Surrogate-model predictions

monoclinic HfO2 (P21/c), one Si atom in place of a host Hf atom adjacent to P substituting for Hf
functional: ML-predicted HSE06
remark: shallow levels aren't counted
-2/-3 ionization level above the VBM: 5.01 eV

zinc-blende SiC, Be on Si's site next to interstitial N
functional: estimated HSE06
binding energy for all-neutral constituents: 3.35 eV